Within ML-r²SCAN, the (110) surface of Al2S3 (aluminium sulphide) (#40) is found to have a surface energy of 0.5 J/m2. The (010) surface of MnGa7Nb8O31F (Cm) was studied in ML-r²SCAN, where its surface energy equals 1.0 J/m2.